Machine-learning estimates, not calculations

ML-predicted r²SCAN+rVV10 gives tetragonal Ba3In2O6(001) with an orthorhombic CaTiO3(100) overlayer a W_sep of 0.8 J m⁻².
ML-predicted r²SCAN+rVV10 predicts that fcc Pt(111) with a CsCl-type PrHg(100) overlayer has a W_sep of 4.4 J m⁻².
ML-predicted r²SCAN+rVV10 gives rhombohedral KYS2(0001) with an orthorhombic Ag2BaSnS4(100) overlayer a W_sep of 0.2 J m⁻².
ML-predicted r²SCAN+rVV10 gives cubic TiIr3(111) with a monoclinic NbTe2(20-1) overlayer a W_sep of 1.9 J m⁻².